MnBr₂ in bilayer form by ML-r2SCAN+rVV10 (remark: this method failed a lab check) => interlayer separation energy 0.195 J m⁻²
junction between AlAs₁₋ₓSbₓ (x = 0.1875) and In₀.₅Al₀.₃₇₅Ga₀.₁₂₅As₀.₈₇₅Sb₀.₁₂₅ grown on GaSb(001) by ML-HSE06 + SOC (remark: this method failed a lab check) => valence band step from In₀.₅Al₀.₃₇₅Ga₀.₁₂₅As₀.₈₇₅Sb₀.₁₂₅ to AlAs₀.₈₁₂₅Sb₀.₁₈₇₅ -0.10 eV
YRuRhSi₂ (I4̄m2) by ML-HSE06 => predicted E_gap 0.00 eV
TiN (001) bonded to Bi₂O₃ (1̄01) (bismite type) by ML-r2SCAN+rVV10 with HSE06 band edges => n-SBH 0.72 eV
Ti₃PdPt₂ZnIn₂ (Amm2) by ML-PBEsol => shear modulus 60 GPa
GaSiO₃ (P1) by ML-r²SCAN => high-frequency relative permittivity 2.88
IrO₂ deposited on AlGaN₂ (0001) by ML-r²SCAN => γ_int -2.62 J m⁻²
Ti₃Sb deposited on ZnSe (001) by ML-r2SCAN with HSE06 band edges (remark: this method failed a lab check) => n-SBH 0.92 eV
RuSb deposited on diamond (111) by ML-r²SCAN => γ_int 3.61 J m⁻²
a-Ta₁₇.₈Y₁₅.₁O₆₇.₁ by ML-r²SCAN (remark: a learned potential made the glass) => static k value 19.3
Zr₃O₅(O₂) (P2₁/c), (1 1 1̄) facet, from the bulk band edges by ML-HSE06 => ionization potential (IP) 7.61 eV
Al₆Fe₂₅Si₄ (Cmmm) by ML-revTPSS => predicted E_gap 0.00 eV
Zn₄Te₃S (Pmc2₁), interstitial sulfur (Sᵢ), at the chemical potential limit most favorable to the defect by ML-r2SCAN with HSE06 band edges (remark: further charges may be stable) => defect formation energy E^f for a mid-gap Fermi level 1.97 eV
Cr₂Ag₂PtRhSe₈ (P1) by ML-r²SCAN => shear modulus 21.4 GPa
HfWCo₂Sn₂ (P4̄m2) by ML-HSE06+D3 => high-frequency relative permittivity 19.5
DyMg₅Bi₄(0001) surface (P3̄m1) by ML-r²SCAN => surface energy per unit area 0.36 J m⁻²